These calculated values have been blurred a little, so none is exact.

The entry for the Ta(Ca) alloy at 900 K records the approximate r2SCAN segregation free energy at grain boundaries (ΔF_seg) as about -1.0 eV.
Approximate r2SCAN | P in Ni at 450 K | segregation free energy at grain boundaries (ΔF_seg) | about -1.10 eV
Modelling the Au(Sn) alloy at 500 K with approximate r2SCAN, one finds that the segregation free energy at grain boundaries (ΔF_seg) is about -0.47 eV.
Here the segregation free energy at grain boundaries (ΔF_seg) for the W(In) alloy at 750 K is given by approximate r2SCAN as -1.4 eV.
For S in Co at 700 K, approximate r2SCAN gives the segregation free energy at grain boundaries (ΔF_seg) as about -1.27 eV.
For the Ir(Tl) alloy at 500 K, the segregation free energy at grain boundaries (ΔF_seg) at the approximate r2SCAN level of theory is about -1.12 eV.
We consider the Mo(Be) alloy at 900 K, for which the approximate r2SCAN segregation free energy at grain boundaries (ΔF_seg) is -1.2 eV.
The approximate r2SCAN result for the segregation free energy at grain boundaries (ΔF_seg) of the Ag(In) alloy at 750 K is about -0.1 eV.
